ML estimates for possibly hypothetical materials.

Q: What does ML-r²SCAN give for non-crystalline Al22.2Ge14.8O63 (remark: a learned potential made the glass)?
A: The predicted gap with tail states is 3.74 eV.

Q: What does ML-r²SCAN give for Ag2CuO2 [C2/c, No. 15]?
A: The average lattice thermal conductivity κL at 300 K without isotope scattering (Boltzmann transport equation, r2SCAN) is 3.4 W/(m·K).

Task: estimate the ML-r²SCAN result for one iron and one germanium atom with their lattice sites swapped in CuAl2-type FeGe2 (charge: 0).
Answer: total energy change on exchanging the positions of two nearby atoms 2.88 eV

Q: What does ML-r2SCAN+rVV10 give for amorphous Si60H35O5 at 1.886 g/cm³ (remark: a learned potential made the glass)?
A: The elastic modulus is 54 GPa.

Q: What does ML-HSE give for K2HgGeSe4 [I-42m, No. 121]?
A: The predicted energy band gap is 2.28 eV.

Task: estimate the ML-r²SCAN result for CaLaCuGa [F-43m].
Answer: incompressibility 49.8 GPa

Q: What does ML-DD-RSH-CAM give for a La-on-Zn antisite defect (La_Zn) in LaZnGaSe3 [Cm, No. 8] (remark: further charges may be stable)?
A: The (0/-) level relative to the valence band maximum is 1.73 eV.

Q: What does ML-HSE06 + spin-orbit coupling give for the junction between In0.0625Al0.6875Ga0.25N and In0.125Al0.5625Ga0.3125N, (0001) orientation, at the in-plane lattice constant of Al0.25Ga0.75N (remark: this method failed a lab check)?
A: The conduction band offset ΔEc (positive if lower in In0.0625Al0.6875Ga0.25N) is -0.38 eV.

Q: What does ML-HSE give for a N substitutional on O (N_O) in Sc3AlO6 [Pc, No. 7] (remark: further charges may be stable)?
A: The (0/-) level relative to the valence band maximum is 2.00 eV.

Q: What does ML-r2SCAN+rVV10 with HSE06 band edges give for a TiIr3(100) (Pm-3m) contact to ThO2(111) (Fm-3m) (remark: this method failed a lab check)?
A: The n-type Schottky barrier height is 2.45 eV.

Q: What does ML-r2SCAN+D3 give for amorphous As14Ge17Se17Te52 (remark: a learned potential made the glass)?
A: The formation energy per atom is 0.04 eV/atom.

Task: estimate the ML-r2SCAN and r2SCAN+rVV10 result for BaNa2SnSeS3 [R-3m, No. 166].
Answer: static dielectric constant ε0 10.6

Task: estimate the ML-r2SCAN with HSE06's shift result for amorphous Si–Ca–O (25.4 at.% Si, 11.9 at.% Ca and 62.7 at.% O) (remark: a learned potential made the glass; this method failed a lab check).
Answer: predicted Tauc gap 6.58 eV

Task: estimate the ML-r2SCAN with HSE06 band edges result for a Sc substitutional on As (Sc_As) in PtSi3As2 [P1, No. 1] (remark: further charges may be stable).
Answer: (0/-) level relative to the valence band maximum 0.31 eV

Q: What does ML-r²SCAN give for Rb3AlO3 [C2/m]?
A: The effective mass of electrons is 0.43 m_e.

Q: What does ML-r2SCAN with hybrid band edges give for 1L-WSe2 with an a-Be0.8Si0.2O1.2 overlayer (remark: a learned potential made the glass; this method failed a lab check)?
A: The conduction band offset ΔEc (positive if lower in WSe2) is 2.64 eV.

Q: What does ML-r2SCAN+rVV10 give for non-crystalline Ba–Ge–O–N (27.3 at.% Ba, 17.4 at.% Ge, 41.5 at.% O and 13.8 at.% N) (remark: a learned potential made the glass)?
A: The elastic modulus is 47.5 GPa.

Q: What does ML-r²SCAN give for YCu4Ag [F-43m, No. 216]?
A: The plasma energy ħω_p is 3.83 eV.

Task: estimate the ML-r2SCAN0 result for BaLaAlTiO6 [P4_2/mmc, No. 131].
Answer: optical dielectric constant 4.36

Task: estimate the ML-r2SCAN+rVV10 result for Ca2PbCl6 [P-31m].
Answer: effective mass of electrons 1.26 m_e

Q: What does ML-HSE06 + spin-orbit coupling give for the junction between Zn0.4375Cd0.5625Se and Ga0.5Al0.5As, (001) orientation, at the in-plane lattice constant of GaSb (remark: this method failed a lab check)?
A: The valence band offset ΔEv (positive if lower in Ga0.5Al0.5As) is -0.77 eV.

Task: estimate the ML-r²SCAN result for MgZn3Ge4As6P2 [C2, No. 5].
Answer: average lattice thermal conductivity κL at 300 K without isotope scattering (Boltzmann transport equation, r2SCAN) 15.1 W/(m·K)

Task: estimate the ML-r2SCAN+rVV10 result for the Si2B2O7(120) surface [Pmn2_1, No. 31].
Answer: valence band maximum below the vacuum level 8.16 eV

Task: estimate the ML-DFT-LDA result for ordered Ca0.5Sr0.5Bi [P4/nmm, No. 129].
Answer: shear modulus μ 22.0 GPa

Task: estimate the ML-r2SCAN+rVV10 result for non-crystalline Sn16.8W6.7Zn5.4In4.7O66.3 (remark: a learned potential made the glass).
Answer: elastic modulus 99 GPa

Q: What does ML-r²SCAN give for Ca5In6O14 [P-1, No. 2]?
A: The shear modulus μ is 63 GPa.

Task: estimate the ML-r2SCAN+rVV10 result for WMoSe3S [P-6m2].
Answer: incompressibility 53 GPa

Task: estimate the ML-r²SCAN result for the Sc3Si4S9(0001) surface [P-6m2, No. 187].
Answer: surface energy σ 0.03 J/m^2

Q: What does ML-r²SCAN give for the Y6Sb5Se(131) surface [C2/m, No. 12]?
A: The E_vac − EF is 3.61 eV.

Task: estimate the ML-RPBE result for the LiAuIn(10-10) surface [P6_3/mmc, No. 194].
Answer: DFT (RPBE) adsorption energy for N* 1.20 eV

Q: What does ML-r2SCAN+U give for Cs2TlInF6 [Fm-3m, No. 225]?
A: The hole mass is 1.16 m_e.

Task: estimate the ML-r2SCAN+U result for Zn2ZrO4 [I4/mmm, No. 139].
Answer: shear modulus μ 65 GPa